Learned estimates of DFT results for real and hypothetical materials (not simulated directly):

ML-r²SCAN gives ScHf₂N₃ (Pbam) (remark: without LO-TO splitting) a maximum zone-center phonon frequency (no LO-TO splitting) of 592 cm^-1. ML-r2SCAN+rVV10 predicts that CaYAgTe₂Se (Cmcm) (remark: without LO-TO splitting) has a maximum zone-center phonon frequency (no LO-TO splitting) of 186 cm^-1. ML-r²SCAN predicts that tetragonal Nb₅Ge₃ (remark: without LO-TO splitting) has a maximum zone-center phonon frequency (no LO-TO splitting) of 320 cm^-1. ML-r²SCAN gives TlAsF₄ (C2) (remark: without LO-TO splitting) a maximum zone-center phonon frequency (no LO-TO splitting) of 610 cm^-1. ML-r2SCAN+rVV10 predicts that CdTeI (C2/m) (remark: without LO-TO splitting) has a maximum zone-center phonon frequency (no LO-TO splitting) of 178 cm^-1. ML-r²SCAN gives Tb3Mg8 (P-3m1) (remark: without LO-TO splitting) a maximum zone-center phonon frequency (no LO-TO splitting) of 263 cm^-1. ML-r2SCAN+rVV10 predicts that KCoHfS₃ (P2₁/m) (remark: without LO-TO splitting) has a maximum zone-center phonon frequency (no LO-TO splitting) of 363 cm^-1. ML-r2SCAN+U gives CaMnIrO6 (P312) (remark: without LO-TO splitting) a maximum zone-center phonon frequency (no LO-TO splitting) of 706 cm^-1.